Machine-learning estimates, not calculations

Task: estimate the estimated r2SCAN+rVV10 result for TaGe$_2$(10$\bar{1}$0) on a Cr$_3$C(001) substrate.
Answer: ideal work of separation (W$_{sep}$) 4.79 J/m^2

Q: What does estimated r2SCAN+rVV10 give for Hf(10$\bar{1}$0) on a CuInO$_2$(11$\bar{2}$0) substrate (remark: this method failed a lab check: work of separation)?
A: The ideal work of separation (W$_{sep}$) is 4.25 J/m^2.

Task: estimate the estimated r2SCAN+rVV10 result for Nb$_5$N$_6$(10$\bar{1}$0) on a CaWO$_4$(001) substrate (remark: this method failed a lab check: work of separation).
Answer: ideal work of separation (W$_{sep}$) 2.02 J/m^2

Q: What does estimated r2SCAN+rVV10 give for AuSn$_4$(001) on a HoHg(111) substrate?
A: The ideal work of separation (W$_{sep}$) is 2.25 J/m^2.

Q: What does estimated r2SCAN+rVV10 give for TaO$_2$(110) on an AgScSe$_2$(10$\bar{1}$2) substrate (remark: this method failed a lab check: work of separation)?
A: The ideal work of separation (W$_{sep}$) is 0.88 J/m^2.

Task: estimate the estimated r2SCAN+rVV10 result for Fe$_3$Al$_2$Si$_4$(021) on a TaON(11$\bar{1}$) substrate (remark: this method failed a lab check: work of separation).
Answer: ideal work of separation (W$_{sep}$) 2.2 J/m^2

Task: estimate the estimated r2SCAN+rVV10 result for Ag(110) on a BaGeF$_6$(01$\bar{1}$2) substrate (remark: this method failed a lab check: work of separation).
Answer: ideal work of separation (W$_{sep}$) 0.55 J/m^2

Task: estimate the estimated r2SCAN+rVV10 result for FeRh(100) on a Cu$_6$Sn$_5$(100) substrate.
Answer: ideal work of separation (W$_{sep}$) 2.98 J/m^2